Surrogate-model predictions

We ran ML-estimated r²SCAN+rVV10 on the hexagonal Na3Sb (0001)/rhombohedral MgPSe3 (0001) interface and found that its work of separation W_sep is 0.35 J/m².
We ran ML-estimated r²SCAN+rVV10 on the cubic NdMg2 (100)/tetragonal Ba2Nb5O9 (001) interface and found that its work of separation W_sep is 2.03 J/m².
We ran ML-estimated r²SCAN+rVV10 on Fm-3m Ir2P(111) on Pm-3m LaSn3(100) and found that its work of separation W_sep is 2.88 J/m².
We ran ML-estimated r²SCAN+rVV10 on the trigonal SiO2 (10-10)/orthorhombic BaSiN2 (010) interface and found that its work of separation W_sep is 1.15 J/m².
When Fd-3m YRh2(110) on Fm-3m SnF3(110) is calculated with ML-estimated r²SCAN+rVV10 (remark: this method failed a lab check: work of separation), the work of separation W_sep is 2.97 J/m².
When the cubic ThNiSn (110)/cubic Ag2MoO4 (110) interface is calculated with ML-estimated r²SCAN+rVV10, the work of separation W_sep is 2.36 J/m².
We ran ML-estimated r²SCAN+rVV10 on the orthorhombic Y3TaO7 (110)/trigonal SnS2 (0001) interface and found that its work of separation W_sep is 0.46 J/m².
When the tetragonal Nb3Si2 (100)/orthorhombic LaRh (111) interface is calculated with ML-estimated r²SCAN+rVV10, the work of separation W_sep is 2.98 J/m².
When the cubic Na3OCl (100)/cubic PbSe (110) interface is calculated with ML-estimated r²SCAN+rVV10, the work of separation W_sep is 0.67 J/m².
We ran ML-estimated r²SCAN+rVV10 on RuAl(110) on SiO2(110) (rutile structure) (remark: this method failed a lab check: a work of adhesion's change between two substrates) and found that its work of separation W_sep is 0.99 J/m².
When P63/mmc Pt2Si3(0001) on Cmcm BaCu4S3(010) is calculated with ML-estimated r²SCAN+rVV10 (remark: this method failed a lab check: work of separation), the work of separation W_sep is 1.06 J/m².
When the orthorhombic ScGe2 (001)/tetragonal ZnF2 (100) interface is calculated with ML-estimated r²SCAN+rVV10 (remark: this method failed a lab check: work of separation), the work of separation W_sep is 1.41 J/m².
When the tetragonal V3S (110)/cubic Li (110) interface is calculated with ML-estimated r²SCAN+rVV10, the work of separation W_sep is 1.57 J/m².
When the tetragonal TiGa3 (112)/orthorhombic Ti3B4 (001) interface is calculated with ML-estimated r²SCAN+rVV10, the work of separation W_sep is 2.92 J/m².
When the hexagonal Ru (10-11)/TiO2 (100) [P42/mnm] interface is calculated with ML-estimated r²SCAN+rVV10 (remark: this method failed a lab check: work of separation), the work of separation W_sep is 1.46 J/m².
When the cubic LiH (100)/cubic BaSe (100) interface is calculated with ML-estimated r²SCAN+rVV10, the work of separation W_sep is 0.34 J/m².